# Approximate values from a learned model for real and hypothetical materials

CoAg6Au5 (space group Immm) was studied in ML-DFT (r2SCAN), where its R(633 nm) equals 78.6 %.
LaPaPb2S6 (space group R3) was studied in ML-r2SCAN+SOC, where its conduction-band spin splitting Δ_c equals 106.1 meV.